Machine-learning estimates, not calculations

When Fm-3m GdSb(100) on Pm-3m LaZn(111) is calculated with ML-r²SCAN+rVV10, the ideal work of separation is 1.86 J/m².
We ran ML-r²SCAN+rVV10 on Fm-3m Ag(111) on Fm-3m SrTe(100) (remark: this method failed a lab check: work of separation) and found that its ideal work of separation is 0.75 J/m².
When Fm-3m Ir(110) on P213 PdGa(110) is calculated with ML-r²SCAN+rVV10, the ideal work of separation is 4.64 J/m².
We ran ML-r²SCAN+rVV10 on the Ta2AlC(0001)/HfSi(110) interface and found that its ideal work of separation is 4.03 J/m².
When Pm-3m TiRu(110) on P-4m2 CdZnTe2(112) [zincblende (110)] is calculated with ML-r²SCAN+rVV10 (remark: this method failed a lab check: work of separation), the ideal work of separation is 2.11 J/m².
When the CaZn2As2(0001)/MgS(100) interface is calculated with ML-r²SCAN+rVV10, the ideal work of separation is 0.62 J/m².
When P-6m2 WC(11-20) on C2/m HgCdO2(11-1) is calculated with ML-r²SCAN+rVV10 (remark: this method failed a lab check: work of separation), the ideal work of separation is 2.97 J/m².
We ran ML-r²SCAN+rVV10 on the 1T'-MoTe2(001)/HfTe3(001) interface and found that its ideal work of separation is 0.3 J/m².
We ran ML-r²SCAN+rVV10 on the Y5Si3(0001)/rhombohedral Ga2O3(0001) interface (remark: this method failed a lab check: work of separation) and found that its ideal work of separation is 3.07 J/m².
When the Pd5B2(201)/MgPd(100) interface is calculated with ML-r²SCAN+rVV10, the ideal work of separation is 2.95 J/m².
When R-3m SrSn2As2(0001) on P63/mmc GaS(0001) is calculated with ML-r²SCAN+rVV10 (remark: this method failed a lab check: work of separation), the ideal work of separation is 0.26 J/m².
We ran ML-r²SCAN+rVV10 on I4/mmm TiAl3(001) on I-42d MgSiAs2(001) (remark: this method failed a lab check: work of separation) and found that its ideal work of separation is 2.25 J/m².
We ran ML-r²SCAN+rVV10 on the Mo3Ge(111)/Ti8C5(0001) interface and found that its ideal work of separation is 4.35 J/m².
We ran ML-r²SCAN+rVV10 on the Hf2Te(100)/CoSn2(101) interface and found that its ideal work of separation is 1.5 J/m².
When Pm-3m ScAl3(110) on P63/mmc Re(10-10) is calculated with ML-r²SCAN+rVV10, the ideal work of separation is 3.54 J/m².
When the Nb4O5(101)/KErS2(0001) interface is calculated with ML-r²SCAN+rVV10 (remark: this method failed a lab check: work of separation), the ideal work of separation is 0.86 J/m².
We ran ML-r²SCAN+rVV10 on the NiSi2(110)/LiO(11-20) interface (remark: this method failed a lab check: work of separation) and found that its ideal work of separation is 1.05 J/m².
We ran ML-r²SCAN+rVV10 on I4/mcm Mo5Si3(100) on I4/m Ta4N5(001) and found that its ideal work of separation is 2.99 J/m².
We ran ML-r²SCAN+rVV10 on the Ta2N(11-2-1)/Ir(111) interface and found that its ideal work of separation is 5.34 J/m².
We ran ML-r²SCAN+rVV10 on the Ta(100)/Ta4AlC3(0001) interface and found that its ideal work of separation is 4.4 J/m².
When the Y2BiO2(001)/Zr5Te4(110) interface is calculated with ML-r²SCAN+rVV10, the ideal work of separation is 1.42 J/m².
We ran ML-r²SCAN+rVV10 on the CaTi2O4(001)/Lu2Si2O7(110) interface (remark: this method failed a lab check: work of separation) and found that its ideal work of separation is 1.77 J/m².
We ran ML-r²SCAN+rVV10 on the Pt3Ge(101)/YPd3(100) interface and found that its ideal work of separation is 3.6 J/m².
We ran ML-r²SCAN+rVV10 on the Ti2GaN(10-10)/BaZrO3(110) interface (remark: this method failed a lab check: work of separation) and found that its ideal work of separation is 1.22 J/m².
When the Ni3Ge(100)/SrCaSn(100) interface is calculated with ML-r²SCAN+rVV10 (remark: this method failed a lab check: work of separation), the ideal work of separation is 1.9 J/m².
We ran ML-r²SCAN+rVV10 on P4/mmm NbIr(110) on P-3m1 La2O2Se(01-11) (remark: this method failed a lab check: work of separation) and found that its ideal work of separation is 1.94 J/m².
When Fm-3m ZrN(100) on P-421c Pd4S(001) is calculated with ML-r²SCAN+rVV10, the ideal work of separation is 2.95 J/m².
When the Ru2Si(001)/BiGaO3(100) interface is calculated with ML-r²SCAN+rVV10 (remark: this method failed a lab check: work of separation), the ideal work of separation is 1.77 J/m².
We ran ML-r²SCAN+rVV10 on the cubic ZnS(110)/CuBSe2(101) interface and found that its ideal work of separation is 0.51 J/m².
When the TmIn3(100)/LiF(100) interface is calculated with ML-r²SCAN+rVV10 (remark: this method failed a lab check: work of separation), the ideal work of separation is 0.47 J/m².
We ran ML-r²SCAN+rVV10 on Fm-3m ScSb(100) on P63/mmc Mo2GaC(10-12) and found that its ideal work of separation is 1.83 J/m².
We ran ML-r²SCAN+rVV10 on Fm-3m TaC(100) on I4/mmm In(101) and found that its ideal work of separation is 1.19 J/m².